Surrogate-model predictions

a film of Im-3m Nb(100) on Im-3m W(110) was studied in ML-estimated r²SCAN+rVV10, where its work of interfacial separation equals 4.9 J/m^2.

Within ML-estimated r²SCAN+rVV10, a film of Fm-3m NdSb(100) on R-3m RbLaS2(10-14) (remark: this method failed a lab check: work of separation) is found to have a work of interfacial separation of 0.9 J/m^2.

Within ML-estimated r²SCAN+rVV10, a film of P-3m1 Ta2C(0001) on P6/mmm TaB2(10-11) is found to have a work of interfacial separation of 4.9 J/m^2.

Within ML-estimated r²SCAN+rVV10, a film of R-3m PtCoO2(0001) on I4/mcm Ta5Si3(110) is found to have a work of interfacial separation of 7 J/m^2.